Task: estimate the ML-r2SCAN+rVV10 result for amorphous Si19Ga22S59 (remark: a learned potential made the glass).
Answer: dens. 2.7 g/cm3

Task: estimate the ML-r2SCAN+rVV10 with HSE06 band edges result for the C<sub>i</sub> defect in WO<sub>3</sub> (tungsten trioxide) (No. 11) (remark: further charges may be stable).
Answer: (1+/0) thermodynamic transition level above the valence band edge 3.0 eV

Q: What does ML-RPBE give for the (100) surface of La8Y2Ga6PtAu (P21)?
A: The RPBE adsorption energy of H is -0.6 eV.

Task: estimate the ML-r²SCAN result for VZr6Ag (P4/mmm).
Answer: formation energy 0.0 eV per atom

Q: What does ML-r2SCAN+U give for BaMoOF<sub>4</sub>(111) surface (No. 57) (from the bulk band edges)?
A: The ionization potential (IP) is 5.3 eV.

Task: estimate the ML-r²SCAN result for Pa3Mn6Al2TePd9 (P63mc).
Answer: unscreened plasma frequency 1.9 eV

Q: What does ML-r2SCAN+rVV10 give for KLi2Nb3O9 (P-1)?
A: The m<sub>h</sub>* is 9 m₀.

Task: estimate the ML-r2SCAN+rVV10 with HSE06 band edges result for a film of TiAl(101) [P4/mmm] on CdTe(110) [F-43m] (remark: this method failed a lab check).
Answer: n-type SBH -0.1 eV